* SrZnF4(001) [I41/a] on MnO2(101) [P42/mnm]: ML-r2SCAN+rVV10 with HSE06 band edges valence band offset of SrZnF4 with respect to MnO2 -2.68 eV
* Zn3P2(100) [P42/nmc] on K2MgH4(001) [I4/mmm]: ML-r2SCAN+rVV10 with HSE06 band edges valence band offset of Zn3P2 with respect to K2MgH4 2.11 eV
* Ar(110) [Fm-3m] on TeO2(100) [P41212]: ML-r2SCAN+rVV10 with HSE06 band edges valence band offset of Ar with respect to TeO2 -4.53 eV
* K2Te(110) [Fm-3m] on ZrS3(001) [P21/m]: ML-r2SCAN+rVV10 with HSE06 band edges valence band offset of K2Te with respect to ZrS3 1.34 eV
* GdAlO3(100) [Pnma] on BaI2(001) [Pnma]: ML-r2SCAN+rVV10 with HSE06 band edges (remark: 4f levels left out) valence band offset of GdAlO3 with respect to BaI2 -1.61 eV
* Xe(110) [Fm-3m] on ZnO(10-10) [P63mc]: ML-r2SCAN+rVV10 with HSE06 band edges valence band offset of Xe with respect to ZnO -1.50 eV
* CdSe(11-20) [P63mc] on Ho2O2Se(0001) [P-3m1]: ML-r2SCAN+rVV10 with HSE06 band edges (remark: 4f levels left out) valence band offset of CdSe with respect to Ho2O2Se -0.54 eV
* InAs(100) [F-43m] on Ba3P4(110) [Fdd2]: ML-r2SCAN+rVV10 with HSE06 band edges valence band offset of InAs with respect to Ba3P4 0.11 eV
* YScO3(100) [Pnma] on MoSe2(0001) [P63/mmc]: ML-r2SCAN+rVV10 with HSE06 band edges valence band offset of YScO3 with respect to MoSe2 -1.69 eV
* P63mc CdSe(10-10) on R-3m CuFeO2(01-12): ML-r2SCAN+rVV10 with HSE06 band edges valence band offset of CdSe with respect to CuFeO2 -0.15 eV
* Fm-3m AgCl(100) on F-43m AlP(110): ML-r2SCAN+rVV10 with HSE06 band edges valence band offset of AgCl with respect to AlP -1.10 eV
* NaCl(100) [Fm-3m] on MgGeN2(010) [Pna21]: ML-r2SCAN+rVV10 with HSE06 band edges valence band offset of NaCl with respect to MgGeN2 -2.08 eV
* HfO2(11-1) [P21/c] on BaTe(100) [Fm-3m]: ML-r2SCAN+rVV10 with HSE06 band edges valence band offset of HfO2 with respect to BaTe -2.86 eV
* KF(100) [Fm-3m] on TeO2(101) [P41212]: ML-r2SCAN+rVV10 with HSE06 band edges valence band offset of KF with respect to TeO2 -1.41 eV
* F-43m YNiBi(110) on Cmcm La3TaO7(001): ML-r2SCAN+rVV10 with HSE06 band edges valence band offset of YNiBi with respect to La3TaO7 3.87 eV
* P4/nmm CaHBr(001) on Fm-3m CsF(100): ML-r2SCAN+rVV10 with HSE06 band edges valence band offset of CaHBr with respect to CsF -0.29 eV